Predictions of a model fitted to DFT for possibly hypothetical materials (not simulated directly)

[ML-r²SCAN+rVV10] Nb/Bi-doped SnO₂ glass (21 cation % Nb and 3 cation % Bi) (remark: a learned potential made the glass): elastic modulus = 114 GPa
[ML-r²SCAN+rVV10] amorphous Ti45Zr29Nb26 oxide (remark: a learned potential made the glass): elastic modulus = 113 GPa
[ML-r²SCAN+rVV10] amorphous Hf47Al27Zr26 oxynitride with 91% N (remark: a learned potential made the glass): elastic modulus = 172 GPa
[ML-r²SCAN+rVV10] (Zr₀.₅₂Ti₀.₄₈)O₂ glass (remark: a learned potential made the glass): elastic modulus = 132 GPa